Li2TaNbSe4 (P2/m) / ML-hybrid DFT (HSE06) / predicted band gap 0.00 eV
Sc11ZnSb9 (Iba2) / ML-hybrid DFT (HSE06) / predicted band gap 0.00 eV